Surrogate-model predictions

Calculations on a pair made of an iron interstitial and a native silicon interstitial (Fe_i–Si_i) in 4H-SiC with ML-estimated DFT-HSE06 (remark: shallow levels aren't counted) yield a trap level Et − Ev (2+/+) of 1.65 eV.
With ML-DFT-HSE06, we obtain for a pair made of a niobium-on-tin substitution and a nitrogen interstitial (Nb_Sn–N_i) in rutile SnO2 in P42/mnm, No. 136 (remark: shallow levels aren't counted) a trap level Et − Ev (2+/+) of 1.48 eV.